crystal & space group & system & theory & remark & result \\
\hline
monoclinic LaP$_{2}$ & #14 & H$_\text{i}$ & ML-HSE06 & further charges may be stable & (+/0) CTL above the VBM 0.6 eV \\
tetragonal TiMn$_{3}$MoN$_{4}$ & #87 & (310) facet & ML-r2SCAN & - & surface energy per unit area 1.5 J/m2 \\
monoclinic Na$_{3}$Sc$_{3}$Ti$_{2}$Se$_{10}$ & #8 & (51$\bar{3}$) facet & ML-r2SCAN+rVV10 & - & surface energy per unit area 0.5 J/m2 \\
2L-BiSe$_{2}$ & - & - & ML-r2SCAN+rVV10 & this method failed a lab check & ideal work of separation 0.34 J/m2 \\
KNaSi2O5 & P21/c & (100) surface & ML-r2SCAN & - & E$_{vac}$ − E$_{VBM}$ 4.9 eV \\
MgPd14Ga & P4/mmm & (110) surface & ML-r2SCAN & - & WF 4.8 eV \\
Pd3Mn4Al & Pmmm & - & ML-r2SCAN & - & plasma energy 3.6 eV \\
Lu$_{5}$Si$_{3}$/Si (111), with Sn segregated at the interface & - & - & ML-r2SCAN with HSE06 band edges & this method failed a lab check & n-type Schottky barrier height 0.3 eV \\
a-SiO$_{2}$/(Ho,Ga)O$_{x}$/a-HfO$_{2}$ (Ho:Ga = 50:50 in the interlayer) & - & - & ML-r2SCAN & a learned potential made the glass; this method failed a lab check; the HfO2 is largely crystalline & V$_{th}$ shift -0.15 V \\
orthorhombic La$_{4}$Se$_{3}$ & #65 & (201) facet & ML-r2SCAN & - & surface energy per unit area 0.6 J/m2 \\
orthorhombic ZnCoMo$_{2}$As$_{2}$F$_{24}$ & #62 & - & ML-r2SCAN+U+rVV10 and HSE06 & - & optical permittivity ε$_{opt}$ 2.2 \\
monoclinic BaGa$_{2}$ & #12 & - & ML-r2SCAN & - & plasma energy 2.6 eV \\